{"formula": "V6TlSc2Se14S2", "sg": "I-4m2", "xc": "ML-DFT (r2SCAN)", "A^U": 0.80}
{"formula": "C4H7ONISn", "sg": "P-1", "xc": "ML-r2SCAN+rVV10", "elastic tensor component C66 [GPa]": 6.6}
{"formula": "CuCsTe(10-14) surface", "sg": "R-3", "xc": "ML-r2SCAN+rVV10", "predicted electronic band gap of the surface [eV]": 1.28}
{"formula": "Zr–Ge–Hf–O glass (16.7 at.% Zr, 11.3 at.% Ge, 5.3 at.% Hf and 66.7 at.% O)", "xc": "ML-r2SCAN with HSE06's shift", "remark": "a learned potential made the glass; this method failed a lab check", "refractive index at 633 nm": 2.022}
{"formula": "AlCo3Mg4Ba2", "sg": "P-4m2", "xc": "ML-DFT (r2SCAN)", "ε_2^inter(1.25 eV)": 26.5}
{"formula": "AlZnAg2", "sg": "P4/mmm", "xc": "ML-DFT (r2SCAN)", "ε_2^inter(1.5 eV)": 18.8}
{"formula": "Rh2Ni3Ti", "sg": "P4/mmm", "xc": "ML-DFT (r2SCAN)", "real dielectric function ε_1(633 nm)": -5.9}
{"formula": "Rh2Ir4Cu2In3Mn", "sg": "P3121", "xc": "ML-DFT (r2SCAN)", "reflectivity at 550 nm [%]": 57.1}